BaO(001) (rock salt structure) with a Re(0001) overlayer / ML-r²SCAN+rVV10 with HSE06 band edges / Schottky barrier height for electrons: 0.95 eV
Pm3̄m Na₃OCl(100) with an Imma Ca₃GeO(001) overlayer / ML-r²SCAN+rVV10 (remark: this method failed a lab check) / separation work: 1.24 J m⁻²
ScRh3Pd2 (Cmmm) / ML-r2SCAN meta-GGA / E_f: -0.41 eV/atom
CaAg on a Ge(110) substrate / ML-r2SCAN meta-GGA / interfacial energy: -0.48 J m⁻²
amorphous Al94Sr6 oxide / ML-r2SCAN meta-GGA (remark: a learned potential made the glass) / ΔE_form: -3.12 eV/atom
RbAl₆InCo₃Se₁₄ (C2/c, monoclinic) / ML-r²SCAN+rVV10 / E_f: -0.86 eV/atom
Sc₂MnCr₃HgB₁₁ (0001) surface (P3̄m1, trigonal) / an ML model of the study of adsorption in HSE06+D4 (starting from r²SCAN+rVV10's structures) / adsorption energy E_ads of CO calculated using HSE06 with the D4 dispersion correction: -1.16 eV
amorphous Zr72Ni28 oxide / ML-r²SCAN with HSE06's shift (remark: a learned potential made the glass; this method failed a lab check) / estimated optical band gap (Tauc): 4.72 eV